Estimated by a model fitted to DFT

formula, symmetry, system, theory, result
hafnon (hafnium orthosilicate), -, nearest-neighbor Sr_Hf–Ba_Si pair, estimated HSE, association energy for neutral pair from neutral constituents (> 0 is attractive) 1.74 eV
4H-silicon carbide, -, nearest-neighbor N_i–F_i pair, ML-HSE, association energy for F_i′ + N_i^{×} → (F_i-N_i)′ (> 0 is attractive) 0.76 eV
theta-aluminium oxide, -, nearest-neighbor N_O–Ga_Al pair, ML-predicted HSE, association energy for Ga_Al^{×} + N_O′ → (Ga_Al-N_O)′ (> 0 is attractive) 0.17 eV
wurtzite aluminum nitride, -, nearest-neighbor Ni_i–Ti_Al pair, estimated HSE, association energy for Fermi energy at the valence band edge (> 0 is attractive) -1.28 eV
hexagonal boron nitride, -, nearest-neighbor Nb_B–La_B pair, estimated HSE, association energy for Fermi energy at the conduction band edge (> 0 is attractive) 1.1 eV
ordered Hf0.5Zr0.5O2, Pc, "nearest-neighbor Zn_Zr–F_O pair, chemically ordered alloy", estimated HSE, association energy for F_O^{•} + Zn_Zr^{×} → (F_O-Zn_Zr)^{•} (> 0 is attractive) 0.52 eV
2H-tungsten disulphide, -, nearest-neighbor Ti_W–As_W pair, ML-HSE, association energy for As_W′ + Ti_W′′ → (As_W-Ti_W)′′′ (> 0 is attractive) -0.96 eV
anatase titania, I4_1/amd, nearest-neighbor Cr_i–Zn_Ti pair, surrogate HSE, association energy for Fermi energy at the conduction band edge (> 0 is attractive) 0.56 eV